Rough figures, taken from calculations and perturbed at random

| Crystal | Space group | Case | Functional | Remark | Result |
|---|---|---|---|---|---|
| InGaZnO4 | - | Cr_int in charge state +3, ordered crystalline, unpaired electrons: 3 | approximate HSE06 | r2SCAN's barrier changed by +0.41 eV from the smaller supercell to the larger, so it may not be converged in the cell's size | migration barrier (along [0 1 0]) 1.57 eV |
| alpha-Al2O3 | R-3c | F on O's site next to N on O's site | approximate HSE06 | - | +1/0 level relative to the VBM 2.25 eV |
| monoclinic ZrO2 | - | substitutional F on the O sublattice next to Ga at a Zr site | approximate HSE06 | - | equilibrium binding energy at the conduction band's bottom 0.63 eV |
| polar orthorhombic HfO2 | - | nearest-neighbour pair of a single Ta atom replacing Hf and H at an interstitial site | approximate HSE06 | - | binding energy, neutral complex from neutral partners 2.68 eV |
| 4H-SiC | P63mc | complex of a F atom occupying a C site and a P atom occupying a Si site | approximate HSE06 | - | binding energy (attraction positive) for F_C(0) + P_Si(+1) → F_C–P_Si(+1) 1.21 eV |
| zinc-blende GaSb | - | Te replacing a Sb atom next to Zn on the Ga site | approximate HSE06 | - | pair binding energy at total charge 0 0.43 eV |
| wurtzite GaN | - | Zn_Ga-Li_i pair | approximate HSE06 | - | binding energy (positive if they attract) (Fermi level at the valence band's top) 0.61 eV |
| HfZrO4 | Pc | V_Zr defect immediately neighbouring Ta on the Hf sublattice, an ordered alloy | approximate HSE06 | Ta_Hf–v_Zr(+1) can rearrange into a lower defect; the host may rearrange around Ta_Hf–v_Zr(+1); Ta_Hf–v_Zr can rearrange into a lower defect; v_Zr(0) can rearrange into a lower defect; the host may rearrange around v_Zr(0); v_Zr can rearrange into a lower defect | binding energy (attraction positive) for Ta_Hf(+1) + v_Zr(0) → Ta_Hf–v_Zr(+1) 0.03 eV |
| β-Ga2O3 | C2/m | Fe-on-Ga substitution next to substitutional Ge on the Ga site | approximate HSE06 | - | fixed-charge binding energy for Fe_Ga(+1) + Ge_Ga(+1) → Fe_Ga–Ge_Ga(+2) -0.34 eV |
| LiTaO3 | R3c | Zn in interstitial configuration, q = +2, rhombohedral | approximate HSE06 | - | migration barrier (within the (0 0 1) plane) 1.82 eV |
| 2H-MoS2 | P63/mmc | V_Mo-V_Mo pair | approximate HSE06 | v_Mo–v_Mo(-1) can rearrange into a lower defect; v_Mo–v_Mo can rearrange into a lower defect; the host may rearrange around v_Mo–v_Mo(-1) | binding energy (positive if they attract) (v_Mo(-1) + v_Mo(0) → v_Mo–v_Mo(-1)) 2.63 eV |
| zircon, ZrSiO4 | - | nearest-neighbor pair of a V_O vacancy and lanthanum in place of one zirconium atom | approximate HSE06 | - | binding energy at E_F = mid-gap 1 eV |
| cuprite Cu2O | - | vacant Cu site as a nearest neighbour of a single O vacancy | approximate HSE06 | - | ε(0/-1) referenced to the valence band edge 0.63 eV |
| HfSiO4 | - | interstitial Cu [+1], zircon-type | approximate r2SCAN | - | energy barrier for diffusion (excluding formation) (along [0 0 1]) 0.26 eV |
| cubic Y2O3 | Ia-3 | Si on Y's site | approximate HSE06 | - | ε(+2/+1) referenced to the valence band edge 0.37 eV |
| AlAs | - | 0 state of diffusing Pd interstitials, zinc-blende | approximate HSE06 | The lowest form's or the saddle's largest moves, in the smaller cell and then in HSE06, add up to over 0.8 Å, so HSE06's value is less sure | rate-limiting migration barrier (in all three dimensions) 0.02 eV |
| wurtzite AlN | - | complex of B on the Al sublattice and a vacancy left by a missing Al atom at nearest-neighbour separation | approximate HSE06 | B_Al–v_Al can rearrange into a lower defect; v_Al can rearrange into a lower defect | complex binding energy for total charge +1 0.32 eV |
| cubic BN | - | S in place of one N atom beside substitutional Mg on the B sublattice | approximate HSE06 | - | binding energy of the 0 complex 0.1 eV |
| diamond cubic Si | - | nearest-neighbor pair of interstitial Na and Au substituting for Si | approximate HSE06 | - | binding energy (positive if they attract) (Au_Si(-1) + Na_i(+1) + e⁻ → Au_Si–Na_i(-1)) 0.95 eV |
| β-Si3N4 | - | nearest-neighbour configuration of a single Ge atom replacing Si and Al occupying one Si site | approximate HSE06 | Al_Si–Ge_Si(-3) has rearranged away from the named sites; some electrons of Al_Si–Ge_Si(-3) may be the host's own | transition level below conduction band (-1/-3) 0.85 eV |
| 2H-WS2 | P63/mmc | vacancy left by a missing W atom adjacent to the Cl_S substitutional defect | approximate HSE06 | Cl_S–v_W(-3) may not be converged; at or just beyond a band edge in HSE06 | ε(-2/-3) referenced to the valence band edge 1.42 eV |
| bixbyite In2O3 | Ia-3 | N on the O sublattice in the first coordination shell of the Ga_In substitutional defect | approximate HSE06 | - | +1/0 thermodynamic level (from VBM) 1.69 eV |
| garnet Y3Al5O12 | - | Sb interstitial with charge -1 | approximate r2SCAN | In r2SCAN a form with the displaced host atom further from the guest, or the host further rearranged, lies up to 0.4 eV below the lowest compact form; The lowest form's or the saddle's largest moves, in the smaller cell and then in HSE06, add up to over 0.8 Å, so HSE06's value is less sure | activation energy for migration (in all three dimensions) 0.68 eV |
| ZnTe | F-43m | migration of interstitial potassium, zinc-blende, charge +1 | approximate HSE06 | The lowest form's or the saddle's largest moves, in the smaller cell and then in HSE06, add up to over 0.8 Å, so HSE06's value is less sure | rate-limiting migration barrier (in all three dimensions) 0.66 eV |
| hexagonal La2O3 | - | S atom at an interstitial site in the +2 charge state | approximate r2SCAN | - | migration enthalpy (within the (0 0 1) plane) 1.81 eV |
| rutile SnO2 | P42/mnm | In on the Sn sublattice and the Ga-on-Sn substitution side by side | approximate HSE06 | the host may rearrange around Ga_Sn–In_Sn(0) | binding energy of the neutral pair 1.03 eV |
| zinc-blende GaAs | - | Zn at a site normally held by Ga adjacent to As at a site normally held by Ga | approximate HSE06 | - | (+1/0) level measured from the valence band maximum 0.29 eV |
| α-quartz SiO2 | - | As_Si-O_i pair | approximate HSE06 | - | stabilization energy of the pair in As_Si(+1) + O_i(0) → As_Si–O_i(+1) 0.21 eV |
| zinc-blende InP | - | nearest-neighbor pair of a N atom occupying a P site and Cd replacing an In atom | approximate HSE06 | - | charge-conserving binding energy for Cd_In(-1) + N_P(0) → Cd_In–N_P(-1) 0.4 eV |
| Ge-I | - | nearest-neighbor pair of P substituting for Ge and C substituting for Ge | approximate HSE06 | - | E_B (neutral) -0.49 eV |
| rhombohedral LaAlO3 | R-3c | Hf on Al's site next to a vacancy of O | approximate HSE06 | - | pair binding energy (Hf_Al(+1) + v_O(0) + 2 e⁻ → Hf_Al–v_O(-1)) 0.36 eV |
| SiGe | - | F interstitial, q = -1, ordered zinc-blende | approximate r2SCAN | - | kinetic barrier to long-range diffusion (in all three dimensions) 0.76 eV |